# Properties predicted by machine learning for real and hypothetical materials (not simulated directly)

We ran ML-r²SCAN on SrPd6Sn4 (P-6m2, #187) and found that its compression modulus is 115 GPa.
When the InxGa1−xSb (x = 0.125)/InAs interface on a (110) InAs substrate is calculated with ML-HSE06+SOC (remark: this method failed a lab check), the Ev(In0.125Ga0.875Sb) - Ev(InAs) is 0.7 eV.
We ran ML-r²SCAN on Er2V2O7 (Fd-3m) and found that its compression modulus is 218 GPa.
When KAs(001) [P212121] deposited on Ca2Si(100) [Pnma] is calculated with ML-r2SCAN+rVV10 with HSE06 band edges, the Ev(KAs) - Ev(Ca2Si) is -0.7 eV.
When C on N's site in MoN2 (P-6m2) is calculated with an ML model of the study of a defect (r2SCAN, against HSE06's band edges) (remark: further charges may be stable), the defect formation energy for a midgap Fermi level, minimized over the allowed atomic chemical potentials is 0.7 eV.
When Sr8AsP3Se2 (C2/c, #15) is calculated with ML-HSE06, the predicted E_gap is 1.7 eV.
We ran ML-r²SCAN on the (10-14) face of Ca2PdZn3 (R-3m, #166) and found that its γ_surf is 0.9 J m⁻².
When a crystalline Mo3Ru electrode on a-Al2O3, with 4.5 O/nm² at the interface is calculated with ML-r²SCAN (remark: a learned potential made the glass), the rigid work of separation is 2.1 J m⁻².
We ran ML-r2SCAN with hybrid band edges on the a-Sc0.9Sr0.1O1.45–GaN interface (remark: a learned potential made the glass; this method failed a lab check) and found that its Ec(Sc0.9Sr0.1O1.45) - Ec(GaN) is 1.8 eV.
When amorphous Zr12Se20S68 is calculated with ML-r2SCAN+rVV10 (remark: a learned potential made the glass), the energy of formation ΔEf is -0.3 eV atom⁻¹.
We ran ML-r²SCAN on Sn in Cu at 450 K and found that its GB segregation free energy is -0.6 eV.
When Dy2O2I (P-3m1, #164) is calculated with ML-r2SCAN, quasi-harmonic to first order, the direction-averaged linear expansion coefficient αL(300 K) computed with the r2SCAN functional is 12 10⁻⁶/K.
When the Zn(0001)/YAlO3(001) (orthorhombic perovskite type) interface is calculated with ML-r2SCAN+rVV10 with HSE06 band edges, the n-type SBH is 3.3 eV.
We ran ML-DD-RSH-CAM on a platinum-for-neodymium substitution (Pt_Nd) in NdCuS2 (P21/c, #14) (remark: further charges may be stable; 4f levels left out) and found that its (0/+1) charge transition level above the VBM is 0.4 eV.
When RbFe11O17 (P63/mmc) is calculated with ML-r2SCAN+U, the shear modulus G is 61 GPa.
When the Ga(010)/1L-HfS2 junction is calculated with ML-r2SCAN+rVV10 with HSE06 band edges (remark: this method failed a lab check), the n-type SBH is 0.3 eV.